Surrogate-model predictions

## low quartz (silicon dioxide), interstitial sodium atom adjacent to an oxygen vacancy
ML-HSE06 results
binding energy (positive if they attract) (v_O(0) + Na_i(+1) → v_O–Na_i(+1)): -0.02 eV

## anatase TiO2 in I41/amd, Nb on Ti's site next to Si on Ti's site
ML-HSE06 results
binding energy (positive if they attract) (Nb_Ti(+1) + Si_Ti(0) → Nb_Ti–Si_Ti(+1)): 0.06 eV